Formula	Theory	Remark	Density [g/cm³]
amorphous Fe58Co31Ga11	ML-r2SCAN	a learned potential made the glass	8.02
a-Ga₀.₀₈Sn₀.₀₈Te₀.₈₄	ML-r²SCAN+rVV10	a learned potential made the glass	5.75
a-Ti₀.₅₈La₀.₄₂O₁.₇₉	ML-r²SCAN+rVV10	a learned potential made the glass	5.09
amorphous silicon aluminum oxynitride (Al/(Si+Al) = 0.37, N/(N+O) = 0.15)	ML-r²SCAN+rVV10	a learned potential made the glass	2.63
amorphous hafnium niobium zirconium oxynitride (Nb/(Hf+Nb+Zr) = 0.44, Zr/(Hf+Nb+Zr) = 0.09, N/(N+O) = 0.41)	ML-r²SCAN+rVV10	a learned potential made the glass	7.47
a-Zr₀.₃₈Sb₀.₂₇Te₀.₁₄Se₀.₂₁	ML-r²SCAN+rVV10	a learned potential made the glass	6.02
a-Be₀.₁₅Se₀.₈₅	ML-r²SCAN+rVV10	a learned potential made the glass	4.04
amorphous Fe74Co13B13	ML-r2SCAN	a learned potential made the glass	7.61